Estimates, from a fitted model

Al0.97Ca0.03FeO3; ML-estimated Poisson ratio; 0.27
SiH10C4O4 (P21); ML-estimated Poisson ratio; 0.27